Estimated by a model fitted to DFT

{"compound": "monoclinic ZrO2", "space_group": "P21/c", "system": "1NN complex of La substituting for Zr with the V_Zr defect", "method": "estimated HSE06", "remark": "shallow levels aren't counted", "-1/-3 thermodynamic level (from VBM) [eV]": 2.13}
{"compound": "α-quartz SiO2", "space_group": "P3221", "system": "1NN complex of As substituting for Si with an interstitial Cu atom", "method": "surrogate HSE06", "remark": "shallow levels aren't counted", "+1/0 thermodynamic level (from VBM) [eV]": 3.1}